Estimates for ideal, clean interfaces

Crystal & Functional & Remark & W$_{sep}$ [J/m²] \\
\hline
RuIn$_{3}$(101) [P4$_{2}$/mnm] with a LiTl(100) [Pm$\bar{3}$m] overlayer & estimated r2SCAN+rVV10 & this method failed a lab check: work of separation & 1.48 \\
Zn(0001) on a B-terminated MgB$_{2}$(0001) substrate & estimated r2SCAN+rVV10 & this method has passed no lab check, and failed one on pairs that react & 2.81 \\
In(101) on a Ta-terminated Ta$_{2}$N(10$\bar{1}$1) substrate & estimated r2SCAN+rVV10 & this method has passed no lab check, and failed one on pairs that react & 3.11 \\
Pmn21 TaIrTe4(001) on P-3m1 PtSe2(0001) & estimated r2SCAN+rVV10 & - & 0.34 \\